Predictions of a model fitted to DFT for real and hypothetical materials.

With ML-r2SCAN meta-GGA, we obtain for Na3LiFe8Ni4 (space group P-31m) a ΔH_f of 0.20 eV per atom. Calculations on Al0.75Ga0.25As0.9375P0.0625/AlAs on In0.8125Al0.1875As(001) with ML-HSE06 + SOC (remark: this method failed a lab check) yield a conduction band lineup (AlAs measured from Al0.75Ga0.25As0.9375P0.0625) of -0.02 eV. Calculations on a CuAlS2 (110)/Zn2V2O7 (110) junction, lattice match 2 with ML-r²SCAN+rVV10 with HSE06 band edges yield a valence band lineup (CuAlS2 measured from Zn2V2O7) of 2.28 eV. With ML-r²SCAN+rVV10 with HSE06 band edges, we obtain for the wolframite-type ZnWO4 (010)–NiAl (110) interface a barrier height Φ_Bn of 0.41 eV. Calculations on YSi3Bi3S12 (space group R3c) with ML-r²SCAN+rVV10 (remark: without LO-TO splitting) yield a highest optical phonon frequency at Γ of 556 cm^-1. Calculations on AuCuP2Sr2 (space group #2) with ML-r2SCAN meta-GGA yield a modulus of rigidity of 40.6 GPa. Calculations on TaB2 on 3C-SiC(001) with ML-r2SCAN meta-GGA yield an interfacial energy per unit area (γ_int) of 1.77 J/m^2. With ML-r2SCAN meta-GGA, we obtain for GeSr2Zn2 (space group #12) a predicted E_gap of 0.00 eV. With ML-r²SCAN+rVV10, we obtain for the (01-12) facet of MgSe (space group #148) a γ_surf of 0.50 J/m^2. With ML-r2SCAN meta-GGA, we obtain for a-SnO2-ZnO-Al2O3-Ga2O3 (27.7 mol% ZnO, 9.2 mol% Al2O3 and 6.4 mol% Ga2O3, balance SnO2) (remark: a learned potential made the glass) a low-frequency dielectric constant of 13.4. Calculations on a-SiO2-BaO-B2O3 (28.9 mol% BaO and 3.1 mol% B2O3, balance SiO2) with ML-r²SCAN+rVV10 (remark: a learned potential made the glass) yield a formation energy E_f of -3.08 eV per atom. With ML-r2SCAN meta-GGA, we obtain for a-Si0.77La0.23OxNy (N/(N+O) = 0.06) (remark: a learned potential made the glass) an energy of formation of -2.97 eV per atom. With ML-r²SCAN+D4, we obtain for BrCrTe (space group #11) a modulus of rigidity of 15.1 GPa. Calculations on a Te (10-10)/CdTe (100) junction with ML-r²SCAN+rVV10 with HSE06 band edges yield a valence band lineup (Te measured from CdTe) of 0.30 eV. Calculations on Fm-3m Pb(100) on Pmn21 TaIrTe4(001) with ML-r²SCAN+rVV10 (remark: this method failed a lab check) yield a work of separation per unit area of 0.46 J/m^2. With ML-HSE06 hybrid DFT, we obtain for Cl2CsH4N (space group #141) a predicted E_gap of 6.24 eV.